Machine-learning estimates, not calculations

SrGa₄(112)/ZrTe(10-10) stack / surrogate r2SCAN+rVV10 / work of separation: 0.7 J/m²
NdGa₂(10-12)/TiN(100) stack / surrogate r2SCAN+rVV10 / work of separation: 1.55 J/m²
V₃Sb(100)/TaO₂(100) stack / surrogate r2SCAN+rVV10 / work of separation: 2.48 J/m²
AlNbO₄(110)/BaAgSb(0001) stack / surrogate r2SCAN+rVV10 / work of separation: 0.64 J/m²